Properties predicted by machine learning for materials that may not exist

1. TlLaTe$_2$ (#166): ML-r2SCAN B$_0$ 29.1 GPa